At the ML-r2SCAN+rVV10 with HSE06 band edges level, the ZrSiS/1L-GaSe junction (remark: this method failed a lab check) shows an electron barrier of 1.49 eV. At the ML-r2SCAN+rVV10 with HSE06 band edges level, the Pd (111)/1L-BiOCl junction (remark: this method failed a lab check) shows an electron barrier of 0.07 eV. According to ML-r2SCAN+rVV10 with HSE06 band edges, the Ti (10-11)/1L-InSe junction (remark: this method failed a lab check) has an electron barrier of 0.91 eV. According to ML-r2SCAN+rVV10 with HSE06 band edges, the Td-MoTe<sub>2</sub>/1L-MoSSe (S side down) junction (remark: this method failed a lab check) has an electron barrier of 0.42 eV.